Estimates for ideal, clean interfaces

TiAl3(001) on top of WC(11-20) / surrogate r2SCAN+rVV10 / work of interfacial separation 4.48 J m⁻²
interface between Cu3Au(111) and Pd2Si(0001) / surrogate r2SCAN+rVV10 (remark: this method has passed no lab check, and failed one on pairs that react) / work of separation (WoS) 2.71 J m⁻²
interface between Cu(111) and MgTiO3(10−14) / surrogate r2SCAN+rVV10 (remark: this method failed a lab check: a work of adhesion's change between two substrates) / work of separation (WoS) 0.88 J m⁻²
Ru7B3(10-10) on top of hexagonal Co(10-10) / surrogate r2SCAN+rVV10 / work of interfacial separation 4.64 J m⁻²
ZrS(001) on top of Ba2ZrO4(001) / surrogate r2SCAN+rVV10 (remark: this method failed a lab check: work of separation) / work of interfacial separation 0.43 J m⁻²
TiC(100) on top of Ba2ZnN2(101) / surrogate r2SCAN+rVV10 (remark: this method failed a lab check: work of separation) / work of interfacial separation 0.63 J m⁻²
ScB2(11-20) on top of Y2BiO2(001) / surrogate r2SCAN+rVV10 / work of interfacial separation 2.24 J m⁻²
P63/mmc TiSe(10-10) on Im-3m Mo(100) / surrogate r2SCAN+rVV10 / work of interfacial separation 3.02 J m⁻²